## BaGaMg3 (P21/m)
ML-DFT-r2SCAN results
ρλ: 27 ×10⁻¹⁶ Ω m²

## Ga3Ni2RhSc7 (Pm)
ML-DFT-r2SCAN results
D(E_F) with spin-orbit interaction: 0.53 per eV per atom

## Be5CuZr3 (P-62m)
ML-DFT-r2SCAN results
interband contribution to ε_2 at 0.75 eV: 44

## NaK2Ag3I6 (C2/m)
ML-r²SCAN shifted to the HSE06 gap with spin–orbit coupling results
zero-frequency electronic refractive index: 2.0

## Bi2Te2Se(0001) covered by CuTe(001)
ML-r²SCAN+rVV10 results
potential step due to the interface dipole: -0.1 eV

## GaNiZn6 (Amm2)
ML-DFT-r2SCAN results
abs. cross section per particle volume (small sphere in water, 400–700 nm): 9 μm²/μm³

## MgO6SnY2 (R3), at 300 K
ML-DFT-r2SCAN results
four-phonon percentage of the total scattering rate of heat-carrying phonons: 4.3

## Al3CrNi3PtRh2 (Pmm2)
ML-DFT-r2SCAN results
charge-current spin polarization P_j: 2 %